Within ML-r²SCAN and HSE06, SrNi(SO4)2 (P-1, triclinic) is found to have a static dielectric constant of 8.0.
Within ML-r²SCAN+D3, amorphous Si15As6S47Te32 (remark: a learned potential made the glass) is found to have a formation energy of -0.24 eV/atom.
the BaTi0.25Hf0.75O3/KNbO3 heterojunction (substrate: PbHf0.75Sn0.25O3(001)) was studied in an ML model of a dielectric-dependent hybrid + spin-orbit coupling (remark: this method failed a lab check), where its electron barrier from the first layer into the second equals -1.31 eV.
Within ML-r²SCAN+rVV10, amorphous Si59Zr26Al15 oxide (remark: a learned potential made the glass) is found to have a density of 3.09 g/cm³.
Within ML-r²SCAN+rVV10 with HSE06 band edges, Zn(0001) on Sr-terminated orthorhombic perovskite-structured SrHfO3(010) is found to have an electron barrier of 2.36 eV.
NaSi4As5 (P21/m, monoclinic) was studied in ML-r²SCAN+rVV10, where its hole mass equals 0.62 m_e.
LiAlAg2Cl6 (Pna21) was studied in ML-r²SCAN+U and HSE06, where its static dielectric constant equals 6.54.
Lu2SeCl4 (Pmm2, orthorhombic) was studied in ML-DFT (r2SCAN), where its bulk modulus equals 12.5 GPa.
A (0001) slab of Ta3Fe8Ge (P3m1, trigonal) was studied in ML-BEEF-vdW, on RPBE's structures, where its adsorption energy of H by BEEF-vdW equals -0.60 eV.
Within ML-hybrid DFT (HSE06), a (110) slab of KCaVO4 (Pnma, orthorhombic) (from the bulk band edges) is found to have an ionization energy of 7.74 eV.
a-SiO2/a-HfO2 (Sm oxide layer, 3.6×10¹⁴ cations cm⁻²) was studied in ML-DFT (r2SCAN) (remark: a learned potential made the glass; this method failed a lab check; the HfO2 is largely crystalline), where its threshold shift equals -0.492 V.
Within ML-r²SCAN+rVV10 with HSE06 band edges, P-3m1 TiSe2(0001) on Fm-3m HoN(100) (remark: this method failed a lab check; 4f levels left out) is found to have an electron barrier of 0.61 eV.
Within ML-r²SCANh, CaMgIn2O5 (Pbam, orthorhombic) is found to have a static dielectric constant of 16.0.
BaAg2In6 (P4/mmm) was studied in ML-DFT (r2SCAN), where its plasma frequency equals 5.67 eV.
Within ML-hybrid DFT (HSE06), Mg on Al's site in InAlSb2 (R3m) (remark: further charges may be stable) is found to have a transition level above valence band (0/-1) of 0.03 eV.
Within ML-hybrid DFT (HSE06), a vacant Sn site in CaMgSn2O6 (C2/c, monoclinic) (remark: further charges may be stable) is found to have a transition level above valence band (+1/0) of 1.40 eV.
amorphous N2O5 on GaAs was studied in ML-r²SCAN with hybrid band edges (remark: a learned potential made the glass; this method failed a lab check), where its electron barrier equals 2.25 eV.
Within ML-r²SCAN+rVV10, HoTe2O5Cl (P-1, triclinic) is found to have a bulk modulus of 46.5 GPa.
GaRuTaO6 (P42nm) was studied in ML-DFT (r2SCAN), where its predicted band gap equals 0.64 eV.
Within ML-DFT (r2SCAN), a-In2O3-Al2O3-WO3 (molar ratio 49.1:29.5:21.4) (remark: a learned potential made the glass) is found to have a static dielectric constant of 14.0.
Within ML-hybrid DFT (HSE06), Te replacing Bi in BiOCl (P4/nmm, tetragonal) (remark: further charges may be stable) is found to have a transition level above valence band (+1/0) of 2.96 eV.
Within ML-HSE06 + spin-orbit coupling, the In0.25Ga0.75As0.75Sb0.25/AlSb0.75As0.25 heterojunction (substrate: In0.125Al0.875Sb(001)) (remark: this method failed a lab check) is found to have an electron barrier from the first layer into the second of 1.05 eV.
Within ML-HSE06 + spin-orbit coupling, the Zn0.625Hg0.375S/GaSb0.75As0.25 heterojunction (substrate: GaAs(001)) (remark: this method failed a lab check) is found to have an electron barrier from the first layer into the second of 0.60 eV.
Within ML-DFT (r2SCAN), Hf2GaN (P63/mmc, hexagonal) is found to have a mean linear thermal expansion at 300 K of 7.7 ppm/K.
RbCaPS4 (P21/m, monoclinic) was studied in ML-r²SCAN+rVV10, where its hole mass equals 1.37 m_e.
Within ML-DFT (r2SCAN), Co4ZnAl5 (P4/mmm, tetragonal) is found to have a plasma frequency of 3.71 eV.
Within ML-DFT (r2SCAN), Ta2TiNi2Ir6 (Pmm2) is found to have a bulk modulus of 294 GPa.
amorphous SiO2/HfO2 with a mixed-oxide dipole layer (75% Zr, 25% Sn) was studied in ML-DFT (r2SCAN) (remark: a learned potential made the glass; this method failed a lab check; the HfO2 is largely crystalline), where its threshold shift equals -0.140 V.
GeP2S6 (R3) was studied in ML-DFT (r2SCAN), where its predicted band gap equals 1.23 eV.
A (110) slab of Sc7RhO12 (P-1, triclinic) was studied in ML-DFT (r2SCAN), where its ionization energy equals 4.69 eV.
La3Pd2Cu3 (P-62m, hexagonal) was studied in ML-DFT (r2SCAN), where its shear modulus equals 19.6 GPa.
C replacing O in GeO2 (P42/mnm, tetragonal) was studied in ML-r²SCAN with HSE06 band edges (remark: further charges may be stable), where its transition level above valence band (0/-1) equals 2.23 eV.